Machine-learning estimates, not calculations

Q: What does ML-r²SCAN+rVV10 give for P63/mmc Be(0001) on Pm-3m VTc(100)?
A: The W<sub>sep</sub> is 4.42 J/m2.

Task: estimate the ML-r²SCAN+rVV10 result for Im-3m Li(110) on P4/mbm V3B2(201).
Answer: W<sub>sep</sub> 2.17 J/m2

Q: What does ML-r²SCAN+rVV10 give for SrNb<sub>4</sub>O<sub>6</sub>(001) (P4/mmm)/V<sub>3</sub>Si(100) (Pm-3n)?
A: The W<sub>sep</sub> is 1.81 J/m2.

Task: estimate the ML-r²SCAN+rVV10 result for NdSe(100) (Fm-3m)/PtTe<sub>2</sub>(0001) (P-3m1).
Answer: W<sub>sep</sub> 0.92 J/m2

Q: What does ML-r²SCAN+rVV10 give for TiRu(110) (Pm-3m)/BeO(11-20) (P6<sub>3</sub>mc) (remark: this method failed a lab check: work of separation)?
A: The W<sub>sep</sub> is 1.3 J/m2.

Q: What does ML-r²SCAN+rVV10 give for TiSi<sub>2</sub>(001) (Fddd)/Cu<sub>3</sub>Sn(100) (Pmmn)?
A: The W<sub>sep</sub> is 2.56 J/m2.

Task: estimate the ML-r²SCAN+rVV10 result for TbHg(110) (Pm-3m)/ScNbO<sub>4</sub>(010) (P2/c) (remark: this method failed a lab check: work of separation).
Answer: W<sub>sep</sub> 1.58 J/m2

Q: What does ML-r²SCAN+rVV10 give for CsF(100) (Fm-3m)/YCuO<sub>2</sub>(11-20) (P6<sub>3</sub>/mmc)?
A: The W<sub>sep</sub> is 0.91 J/m2.

Q: What does ML-r²SCAN+rVV10 give for LuRh<sub>2</sub>(111) (Fd-3m)/Fe(111) (Im-3m)?
A: The W<sub>sep</sub> is 3.6 J/m2.

Q: What does ML-r²SCAN+rVV10 give for C(100) (Fd-3m)/Ar(110) (Fm-3m)?
A: The W<sub>sep</sub> is 0.4 J/m2.

Task: estimate the ML-r²SCAN+rVV10 result for Ga<sub>2</sub>Te<sub>5</sub>(101) (I4/m)/LaFeO<sub>3</sub>(100) (Pnma).
Answer: W<sub>sep</sub> 0.93 J/m2

Q: What does ML-r²SCAN+rVV10 give for P21/c MoO2(010) on Pm-3m ZrIr3(100)?
A: The W<sub>sep</sub> is 2.69 J/m2.